# Approximate values from a learned model for possibly hypothetical materials

When Al on Sn's site in Cu6SnWS8 (space group F-43m) is calculated with ML-r²SCAN with HSE06 band edges (remark: further charges may be stable), the (0/−) charge transition level above the VBM is 0.11 eV. We ran ML-r²SCAN with HSE06 band edges on the N self-interstitial in AlGa₇N₈ (space group Cm, monoclinic) (remark: further charges may be stable) and found that its (0/−) charge transition level above the VBM is 2.59 eV. When Mg substituting for In in InGa₃P₄ (space group P-43m, cubic) is calculated with ML-DD-RSH-CAM (remark: further charges may be stable), the (0/−) charge transition level above the VBM is 0.05 eV. When a missing Ge atom in Ga₂GeSe (space group I-42d, tetragonal) is calculated with ML-r²SCAN with HSE06 band edges (remark: further charges may be stable), the (0/−) charge transition level above the VBM is 0.55 eV. When O substituting for S in PdS (space group P4₂/m, tetragonal) is calculated with ML-HSE06 (remark: further charges may be stable), the (0/−) charge transition level above the VBM is 1.16 eV. We ran ML-r²SCAN+rVV10 with HSE06 band edges on As substituting for S in GaS (space group P-6m2, hexagonal) (remark: further charges may be stable) and found that its (0/−) charge transition level above the VBM is 0.47 eV. We ran ML-HSE06 on Nb substituting for Po in Sr₆PoO₈ (space group Fm-3m, cubic) (remark: further charges may be stable) and found that its (0/−) charge transition level above the VBM is 3.46 eV. We ran ML-DD-RSH-CAM on a missing S atom in SnS₂ (space group I-42d, tetragonal) (remark: further charges may be stable) and found that its (0/−) charge transition level above the VBM is 2.85 eV. We ran ML-HSE06 on Cr substituting for Si in Sr₂GaSiP (space group P2₁/m, monoclinic) (remark: further charges may be stable) and found that its (0/−) charge transition level above the VBM is 0.31 eV. We ran ML-HSE06 on a Zn-on-Sr antisite defect in ZnSrVS₄ (space group Cmcm, orthorhombic) (remark: further charges may be stable) and found that its (0/−) charge transition level above the VBM is 1.57 eV. We ran ML-DD-RSH-CAM on Ag vacancy in AgCoS2 (space group P63/mmc) (remark: further charges may be stable) and found that its (0/−) charge transition level above the VBM is 0.13 eV. When Fe substituting for Sc in CaSc₂O₄ (space group Cmcm, orthorhombic) is calculated with ML-HSE06 (remark: further charges may be stable), the (0/−) charge transition level above the VBM is 2.77 eV.